ML-r2SCAN with HSE06 band edges gives Cd-site Cr in Cd3SiO5 (P4/nmm, no. 129) (in the growth that favours it most) (remark: further charges may be stable) a defect formation enthalpy with the Fermi energy at midgap of -0.8 eV. ML-r2SCAN gives the neutral B vacancy in nordenskiöldine (CaSn(BO3)2) (B-rich) a formation energy of 10.1 eV. ML-r2SCAN gives a-(GeO2)0.66(ZnO)0.34 (remark: a learned potential made the glass) a DC dielectric constant of 9. ML-PBEsol predicts that ScMn3Co4(1 0 0) surface (Pm-3m, no. 221) has a surface energy per unit area of 2.5 J/m2. ML-r2SCAN+rVV10 with HSE06 band edges gives R-3m TlBiTe2 (0001) contacted by Im-3m Ta (110) (remark: this method failed a lab check) an electron injection barrier of -0.5 eV. ML-r2SCAN gives the neutral Sr vacancy in SrBi4O8 (P-1, no. 2) (Sr-rich) a formation energy of 8.4 eV. ML-r2SCAN with HSE06 band edges predicts that Zn-site Al in Zn3N2O8 (R-3m, no. 166) (remark: further charges may be stable) has a (0/+) defect level above the top of the valence band of 3.7 eV. ML-r2SCAN+rVV10 with HSE06 band edges gives Tl(0001) on MgF2(110) (rutile structure) an electron injection barrier of 2.1 eV.